Estimated by a model fitted to DFT

Formula; Space group; System; Theory; Remark; Result
HfSiO4; I41/amd; W-on-Hf substitution adjacent to the O-on-Hf substitution; ML-HSE06; -; binding energy (positive if they attract) (Fermi level at the conduction band's bottom) -2.26 eV
La2O3; P-3m1; vacancy-mediated chlorine diffusion, hexagonal, on O's site, paired with a vacancy of O, charge +3; surrogate r2SCAN; -; hopping barrier for long-range diffusion 1.36 eV
diamond cubic Si; -; nearest-neighbor pair of an iron atom at an interstitial site and a zinc atom occupying a silicon site; ML-HSE06; -; binding energy when E_F lies at the valence band's top 1.13 eV
monoclinic HfO2; -; complex of substitutional Li on the Hf sublattice and Sn replacing a Hf atom; estimated HSE06; -; binding energy of the pair in charge state -5 -0.83 eV
zinc-blende GaP; -; one S atom in place of a host P atom and one Fe atom in an interstitial position side by side; ML-predicted HSE06; shallow levels aren't counted; transition level above valence band (+2/+1) 0.59 eV
α-Al2O3; R-3c; extra H atom between lattice sites and the W_Al substitutional defect side by side; estimated HSE06; -; complex binding energy, W_Al(+2) + H_i(+1) → W_Al–H_i(+3) -0.75 eV
monoclinic ZrO2; P21/c; Cl_O-Hf_Zr complex; surrogate HSE06; shallow levels aren't counted; transition level above valence band (+3/+1) 0.53 eV
bixbyite Sc2O3; -; vacancy-mediated Mo_Sc (V_Sc partner) carrying total charge 0; ML-r2SCAN; -; migration barrier 3.23 eV
zinc-blende GaAs; F-43m; Cu-on-Ga substitution and one Ge atom in place of a host Ga atom on neighbouring sites; ML-estimated HSE06; -; binding energy of the pair in charge state -1 0.58 eV
In2O3; Ia-3; interstitial C carrying total charge -2, bixbyite; ML-predicted r2SCAN; -; migration enthalpy 1.83 eV
CaF2; Fm-3m; S interstitial with charge +2, fluorite-type; ML-r2SCAN; -; hopping barrier for long-range diffusion 1.43 eV
cuprite Cu2O; -; Sn atom at an interstitial site, q = +4; estimated r2SCAN; -; hopping barrier for long-range diffusion 0.97 eV
2H-MoS2; -; nearest-neighbor pair of nitrogen replacing a sulfur atom and a beryllium atom occupying a molybdenum site; ML-predicted HSE06; -; pair binding energy (Be_Mo(-1) + N_S(-1) → Be_Mo–N_S(-2)) -0.11 eV
tetragonal SrTiO3; I4/mcm; nearest-neighbor pair of interstitial chromium and a Si_Ti substitution; estimated HSE06; -; binding energy of the neutral pair 0.17 eV
cubic InP; F-43m; Sc at an In site paired with an extra, interstitial Cl atom; ML-HSE06; shallow levels aren't counted; transition level for +1/-1 relative to the VBM 0.87 eV
C; -; Ga_C–V_C complex carrying total charge +1, diamond-cubic; estimated r2SCAN; -; migration barrier 9.31 eV
α-quartz GeO2; P3_121, trigonal; vanadium interstitial migration, q = +5; surrogate r2SCAN meta-GGA; -; migration barrier 1.24 eV
wurtzite GaN; P63mc; nearest-neighbour pair of Ge substituting for Ga and Zn on the Ga sublattice; ML-estimated HSE06; -; binding energy (positive if they attract) (Fermi level at the conduction band's bottom) 0.52 eV
β-Ga2O3; -; interstitial H atom immediately neighbouring Lu at a site normally held by Ga; surrogate HSE06; -; binding energy, neutral complex from neutral partners 0.1 eV
β-Si3N4; -; Li_i interstitial beside interstitial hydrogen; ML-estimated HSE06; -; energy gain upon H_i(-1) + Li_i(-1) → H_i–Li_i(-2) -0.01 eV
bulk hexagonal BN; -; Ga_B-V_B complex; surrogate HSE06; -; binding energy (positive if they attract) (Ga_B(0) + v_B(0) + h⁺ → Ga_B–v_B(+1)) 2.3 eV
diamond-cubic Ge; Fd-3m; substitutional arsenic on the germanium sublattice next to a lithium atom at an interstitial site; surrogate HSE06; -; binding energy of the 0 complex 0.05 eV
4H-SiC; -; Al at a site normally held by Si in the first coordination shell of F at a site normally held by C; ML-predicted HSE06; shallow levels aren't counted; +2/0 level, VBM-referenced 1.56 eV
sphalerite (ZnS); -; C interstitial beside C at a S site; ML-predicted HSE06; -; binding energy at E_F = mid-gap 3.48 eV